| compound | symmetry | method | maximum longitudinal piezoelectric voltage coefficient [mV m/N] |
|---|---|---|---|
| BBr2O3RbZn2 | R32 | ML-r²SCAN | 56 |
| GaLuP2 | P-4m2 | ML-r²SCAN | 26 |
| Co2ZnSnS4 | I-4 | ML-r²SCAN | 24 |
| CaTl2SnO6 | R3 | ML-r²SCAN | 30 |
| AgZn2(BO3)Br2 | R32 | ML-r²SCAN | 48 |
| iron mercury sulfide Fe3HgS4 | P-43m | ML-r2SCAN+U and HSE06 | 49 |
| zirconium tetrafluoride (ZrF4) | P212121 | ML-r2SCAN+rVV10 and r2SCAN | 8 |
| Tl2Te3 | I41md | ML-r2SCAN+rVV10 and r2SCAN | 166 |
| Ge3MoSe2S6 | P-6m2 | ML-r2SCAN+rVV10 and r2SCAN | 10 |
| B2NaO6Sb | Cc | ML-r²SCAN | 63 |
| Zn2MnWN4 | I-42m | ML-r2SCAN and HSE06 | 19 |
| KZn2(AlO3)Br2 | R32 | ML-r²SCAN | 62 |
| barium strontium scandium oxide Ba2Sr4Sc6O15 | Cc | ML-r²SCAN | 20 |
| potassium calcium tantalum oxide K2Ca3Ta2O9 | R32 | ML-r²SCAN | 24 |
| NdNiSb | F-43m | ML-r²SCAN | 32 |
| hafnium rhodium antimonide HfRhSb | F-43m | ML-r²SCAN | 10 |
| BeCd2SSe2 | Cmc21 | ML-r2SCAN+rVV10 and r2SCAN | 50 |
| Li2S3SeSnZn | P1 | ML-r²SCAN | 72 |
| AsH2O3RbSe | Cm | ML-r2SCAN and HSE06 | 171 |
| As3In5S3 | Pmm2 | ML-r²SCAN | 73 |
| magnesium zirconate (MgZrO3) | R3c | ML-r²SCAN | 29 |
| europium gallium oxide Eu3GaO6 | Cmc21 | ML-r2SCAN and HSE06 | 12 |
| CFKLiO3 | Pmc21 | ML-r2SCAN and HSE06 | 136 |
| GeO12P3Ta | R3c | ML-r²SCAN | 19 |